Estimated by a model fitted to DFT

[ML-predicted r2SCAN+rVV10] monoclinic Pt3Si(110)/tetragonal W5Si3(101) stack: work of separation = 3.82 J/m²
[ML-predicted r2SCAN+rVV10] fcc Pb(100)/monoclinic NbAs2(001) stack: work of separation = 1.47 J/m²
[ML-predicted r2SCAN+rVV10] Fd-3m Ge(111) on Pm-3m Mg3NF3(100): work of separation = 0.77 J/m²
[ML-predicted r2SCAN+rVV10] P63/mmc Ru(0001) on Pnma YCuS2(001) (remark: this method failed a lab check: work of separation): work of separation = 1.09 J/m²
[ML-predicted r2SCAN+rVV10] hexagonal PdTe(10-10)/monoclinic V2Se9(110) stack (remark: this method failed a lab check: work of separation): work of separation = 0.4 J/m²
[ML-predicted r2SCAN+rVV10] cubic LaCd(111)/cubic MgAg(111) stack: work of separation = 2.06 J/m²
[ML-predicted r2SCAN+rVV10] orthorhombic Pb3O4(110)/cubic BaF2(110) stack: work of separation = 0.38 J/m²
[ML-predicted r2SCAN+rVV10] Zn(0001)/Ti5Si3(10−10) (remark: this method has passed no lab check, and failed one on pairs that react): work of separation = 2.13 J/m²
[ML-predicted r2SCAN+rVV10] cubic MgPd(110)/tetragonal TiGa3(112) stack: work of separation = 2.43 J/m²
[ML-predicted r2SCAN+rVV10] tetragonal V5Si3(100)/monoclinic Sc2Si2O7(010) stack (remark: this method failed a lab check: work of separation): work of separation = 2.04 J/m²
[ML-predicted r2SCAN+rVV10] bcc V(110)/hexagonal MgB2(10-11) stack: work of separation = 4.36 J/m²
[ML-predicted r2SCAN+rVV10] rhombohedral LaCuO3(01-12)/chalcopyrite CaGeN2(100) stack (remark: this method failed a lab check: work of separation): work of separation = 2.89 J/m²
[ML-predicted r2SCAN+rVV10] fcc Ag(111)/pyrite-type CuS2(100) stack: work of separation = 1.03 J/m²
[ML-predicted r2SCAN+rVV10] fcc Ag(110)/cubic Cs2SnCl6(100) stack (remark: this method failed a lab check: work of separation): work of separation = 0.27 J/m²
[ML-predicted r2SCAN+rVV10] bcc Li(110)/orthorhombic SrBi2Ta2O9(100) stack (remark: this method failed a lab check: work of separation): work of separation = 2.54 J/m²
[ML-predicted r2SCAN+rVV10] tetragonal Na2HgO2(110)/tetragonal Ba4As2O(110) stack: work of separation = 0.53 J/m²
[ML-predicted r2SCAN+rVV10] monoclinic Hf2Te(001)/tetragonal Ba2Nb5O9(001) stack: work of separation = 1.11 J/m²
[ML-predicted r2SCAN+rVV10] cubic Ag2O(110)/half-Heusler YPtSb(110) stack: work of separation = 2.46 J/m²
[ML-predicted r2SCAN+rVV10] fcc Au(111)/rhombohedral NaHoS2(10-14) stack (remark: this method failed a lab check: work of separation): work of separation = 0.87 J/m²
[ML-predicted r2SCAN+rVV10] Fm-3m Ca(100) on Pbam PbZrO3(001) (remark: this method failed a lab check: work of separation): work of separation = 1.5 J/m²
[ML-predicted r2SCAN+rVV10] Fm-3m HfN(100) on Fm-3m Rb2S(110) (remark: this method failed a lab check: work of separation): work of separation = 0.6 J/m²
[ML-predicted r2SCAN+rVV10] hexagonal TiSe(10-10)/TiSi2(111) [Fddd] stack: work of separation = 1.63 J/m²
[ML-predicted r2SCAN+rVV10] hexagonal Zr3Al3C5(0001)/α-AlAsO4(0001) stack (remark: this method failed a lab check: work of separation): work of separation = 3.09 J/m²
[ML-predicted r2SCAN+rVV10] trigonal Ti2O(0001)/tetragonal CuGaS2(101) stack (remark: this method failed a lab check: work of separation): work of separation = 3.24 J/m²
[ML-predicted r2SCAN+rVV10] Im-3m V(110) on Pnma NiSi(011): work of separation = 4.34 J/m²
[ML-predicted r2SCAN+rVV10] Pm-3m HoTl(100) on Pm-3m K3AuO(100) (remark: this method failed a lab check: work of separation): work of separation = 1.22 J/m²
[ML-predicted r2SCAN+rVV10] fcc Al(100)/rhombohedral Zr3O(10-11) stack: work of separation = 2.92 J/m²
[ML-predicted r2SCAN+rVV10] hexagonal AlB2(10-12)/rhombohedral CsICl2(10-11) stack (remark: this method failed a lab check: work of separation): work of separation = 1.54 J/m²
[ML-predicted r2SCAN+rVV10] I4/mcm W5Si3(101) on I4/mcm Ta5Si3(101): work of separation = 5.44 J/m²
[ML-predicted r2SCAN+rVV10] orthorhombic ScSi(010)/cubic Rb2O(111) stack (remark: this method failed a lab check: work of separation): work of separation = 0.45 J/m²
[ML-predicted r2SCAN+rVV10] monoclinic TiO(20-1)/cubic LaSb(100) stack: work of separation = 1.16 J/m²
[ML-predicted r2SCAN+rVV10] hexagonal Ti(10-10)/hexagonal SrCuAs(10-10) stack (remark: this method failed a lab check: work of separation): work of separation = 2.11 J/m²